Surrogate-model predictions

At the ML-estimated HSE06 level, Ba on Hf's site next to La on Hf's site in monoclinic HfO2 (P21/c) shows an association energy for Ba_Hf(+1) + La_Hf(0) → Ba_Hf–La_Hf(+1) of 0.46 eV.
At the surrogate HSE06 level, diffusing Lu interstitials, q = +3 in Al2O3 (θ-phase) shows a migration energy of 1.54 eV.